crystal	space group	system	method	result
WSc2Sn3O9	No. 164	-	ML-r2SCAN	hole mass 1.39 m0
VLa2Mg3N6	No. 76	-	ML-r2SCAN	hole mass 3.17 m0
CdTl2I2Cl2	No. 139	-	ML-r2SCAN+rVV10	hole mass 1.05 m0
Sr3AlCrO6	R-3c	-	ML-r2SCAN+U	hole mass 9.7 m0
Mg7Ra2H18	No. 2	-	ML-r2SCAN	hole mass 1.78 m0
Na6Rb2K4Te3S3	No. 2	-	ML-r2SCAN+rVV10	hole mass 2.80 m0
V11Sc7Y2Si3O36	No. 9	-	ML-r2SCAN+U	hole mass 19.8 m0
YCsFr2Cl6	No. 225	-	ML-r2SCAN+rVV10	hole mass 3.2 m0
SiO4S	No. 156	-	ML-r2SCAN+rVV10	hole mass 3.17 m0
YK3As2O6	No. 164	-	ML-r2SCAN	hole mass 1.68 m0
Pd2Sn3La3Na12F37	No. 4	-	ML-r2SCAN	hole mass 45 m0
ZnHgS2	I-42d	-	ML-r2SCAN	hole mass 0.78 m0
GdCsTe2	No. 166	-	ML-r2SCAN+rVV10	hole mass 0.62 m0
C6H4BrNO2Pb	C2/c	carriers: holes	ML-HSE06 with spin-orbit coupling where it matters, averaged at 300 K, over all directions	direction-averaged hole mass from HSE06 3.3 m0
WPbBa2O6	No. 225	-	ML-r2SCAN	hole mass 0.53 m0
C15H9N3O2	No. 2	-	ML-r2SCAN+rVV10	hole mass 6.6 m0